| formula | symmetry | case | theory | remark | result |
|---|---|---|---|---|---|
| RhPdCuSn(111) slab | #216 | - | ML-r2SCAN | - | work function Φ 4.5 eV |
| Ge₂PbF₆ | #166 | - | ML-r2SCAN+rVV10 | - | compression modulus 23 GPa |
| CrB-type tantalum monoboride (010) on cubic zirconia (111) | - | - | ML-r2SCAN+rVV10 with HSE06 band edges | this method failed a lab check | ΦBn 1.2 eV |
| palladium disulfide monolayer supported on rhodium (100) | - | - | ML-r2SCAN+rVV10 with HSE06 band edges | this method failed a lab check | ΦBn 0.8 eV |
| SmIn2FeAu2O7 | P-1 | - | ML-r2SCAN+U | without LO-TO splitting | highest optical phonon frequency at Γ 674 1/cm |
| RhBO₃ | #11 | - | ML-r2SCAN+U | without LO-TO splitting | highest optical phonon frequency at Γ 1288 1/cm |
| monolayer arsenene on Pb(111) | - | - | ML-r2SCAN+rVV10 with HSE06 band edges | this method failed a lab check | ΦBn 0.6 eV |
| potassium tantalate/silver tantalate heterostructure grown on LaScO₃(001) | - | - | an ML model of a dielectric-dependent hybrid + spin-orbit coupling | this method failed a lab check | VBM of KTaO₃ relative to AgTaO₃ -0.5 eV |
| SrAlSn | Cmcm | - | ML-r2SCAN | - | formation energy from the elements -0.5 eV per atom |
| C10H28Cl4Au4Si | P-1 | - | ML-r2SCAN+rVV10 | - | valence-band hole effective mass 5 m0 |
| MoW | Cmmm | (010) surface | ML-r2SCAN+rVV10 | - | work function Φ 4.8 eV |
| In₀.₅Al₀.₂₅Ga₀.₂₅P/aluminum arsenide heterostructure grown on GaAs₀.₉₃₇₅Sb₀.₀₆₂₅(001) | - | - | ML-HSE06 + spin-orbit coupling | this method failed a lab check | CBM of AlAs relative to In₀.₅Al₀.₂₅Ga₀.₂₅P -0.1 eV |